Estimates from a network trained on simulations (not simulated directly).

- amorphous Ta0.55Y0.36Sr0.09O2: ML-r2SCAN+rVV10 (remark: a learned potential made the glass) density 6.92 g/cm³
- amorphous Y49Ta44Al7 oxide: ML-r2SCAN+rVV10 (remark: a learned potential made the glass) density 6.65 g/cm³
- amorphous Si80Al16Ge4 oxide: ML-r2SCAN+rVV10 (remark: a learned potential made the glass) density 2.34 g/cm³
- amorphous Co0.69Sc0.04B0.27: ML-DFT (r2SCAN) (remark: a learned potential made the glass) density 7.78 g/cm³